Dy8Rh5C12 [C2/m]
functional: ML-r2SCAN meta-GGA
elastic constant (C13): 85 GPa

Y2ZnGe4Se12 [P-1]
functional: ML-r2SCAN meta-GGA
elastic constant (C13): 18 GPa

ZnIrPO6 [P-31c]
functional: ML-r2SCAN meta-GGA
elastic constant (C13): 91 GPa

MnAg5 [P-62m]
functional: ML-r2SCAN meta-GGA
elastic constant (C13): 71 GPa

Mn7VNi14Sn [P4/mmm]
functional: ML-r2SCAN meta-GGA
elastic constant (C13): 143 GPa

MgCdS2 [I4_1/amd]
functional: ML-r2SCAN meta-GGA
elastic constant (C13): 50 GPa

Pr3ZnN3 [P-3m1]
functional: ML-r2SCAN meta-GGA
elastic constant (C13): 70 GPa

KScSi2O6 [C2/c]
functional: ML-r2SCAN meta-GGA
elastic constant (C13): 66 GPa

Mg4ZnAg10Sn2 [Cmmm]
functional: ML-r2SCAN meta-GGA
elastic constant (C13): 66 GPa

BiPdMgO6 [P-31c]
functional: ML-r2SCAN meta-GGA
elastic constant (C13): 81 GPa

CuBa2Te3 [Immm]
functional: ML-r²SCAN+rVV10
elastic constant (C13): 24 GPa

YSn2Br5 [P-1]
functional: ML-r²SCAN+rVV10
elastic constant (C13): 9 GPa

Y6CaLa5 [Immm]
functional: ML-r2SCAN meta-GGA
elastic constant (C13): 15 GPa

Bi2CoBO6 [Cm]
functional: ML-r²SCAN+U
elastic constant (C13): 45 GPa

Zr2S [P-3m1]
functional: ML-r2SCAN meta-GGA
elastic constant (C13): 92 GPa

Sc4Nb6AgS10 [P-1]
functional: ML-r2SCAN meta-GGA
elastic constant (C13): 74 GPa

K2CdHg3P2S10 [P2_1/c]
functional: ML-r²SCAN+rVV10
elastic constant (C13): 19 GPa

Mg2Tl6Zn3NiF18 [P4/mmm]
functional: ML-r²SCAN+U
elastic constant (C13): 55 GPa

HfTiMnSn [P4mm]
functional: ML-r2SCAN meta-GGA
elastic constant (C13): 74 GPa

InSbTe3 [R3m]
functional: ML-r²SCAN+rVV10
elastic constant (C13): 20 GPa

Zr6FeTm2 [P-62m]
functional: ML-r2SCAN meta-GGA
elastic constant (C13): 57 GPa

Ra3TiO6 [P1]
functional: ML-r2SCAN meta-GGA
elastic constant (C13): 50 GPa

Ba5InGeC [Cm]
functional: ML-r2SCAN meta-GGA
elastic constant (C13): 11 GPa

YFe2Al2N [P4/mmm]
functional: ML-r2SCAN meta-GGA
elastic constant (C13): 65 GPa

Mg3TaAl2 [Immm]
functional: ML-r2SCAN meta-GGA
elastic constant (C13): 38 GPa

Ca4ThMo2PbO12 [P21]
functional: ML-r²SCAN+U
elastic constant (C13): 91 GPa

InGa3Co8Ru4 [I-42d]
functional: ML-r2SCAN meta-GGA
elastic constant (C13): 167 GPa

CsBeSe2 [I-42d]
functional: ML-r2SCAN meta-GGA
elastic constant (C13): 16 GPa

Y11Ti2CoAg2Ir5 [I4/mcm]
functional: ML-r2SCAN meta-GGA
elastic constant (C13): 69 GPa

LaScCd4Ag2 [P2_1/m]
functional: ML-r2SCAN meta-GGA
elastic constant (C13): 50 GPa

CrPd6Ni [P4/mmm]
functional: ML-r2SCAN meta-GGA
elastic constant (C13): 150 GPa

Y2Cr7IrRh8W14 [P4/mmm]
functional: ML-r2SCAN meta-GGA
elastic constant (C13): 146 GPa